Surrogate-model predictions

ML-r2SCAN+rVV10 gives a kagome CoSn(20-21)/orthorhombic Ag3Sn(100) stack a work of interfacial separation of 1.8 J/m2.
ML-r2SCAN+rVV10 predicts that I41md NbAs(101) on Immm Sr2PdO3(001) (remark: this method failed a lab check: work of separation) has a work of interfacial separation of 0.8 J/m2.
ML-r2SCAN+rVV10 gives a half-Heusler ThNiSn(100)/tetragonal BaTiO3(100) stack a work of interfacial separation of 1.8 J/m2.
ML-r2SCAN+rVV10 gives Cmcm ScGe2(010) on P42/nmc ZrO2(100) (remark: this method failed a lab check: work of separation) a work of interfacial separation of 1.6 J/m2.
ML-r2SCAN+rVV10 gives a tetragonal NbPd3(112)/hexagonal Ta4AlC3(0001) stack a work of interfacial separation of 4.5 J/m2.
ML-r2SCAN+rVV10 predicts that Pt3Sn(111) on HfO2(001) (baddeleyite structure) (remark: this method failed a lab check: a work of adhesion's change between two substrates) has a work of separation (WoS) of 1.1 J/m2.
ML-r2SCAN+rVV10 gives a trigonal Ti3O(0001)/CsCl-type TmTl(100) stack a work of interfacial separation of 3.4 J/m2.
ML-r2SCAN+rVV10 predicts that a rhombohedral InBO3(10-11)/trigonal GaPO4(10-10) stack has a work of interfacial separation of 1.6 J/m2.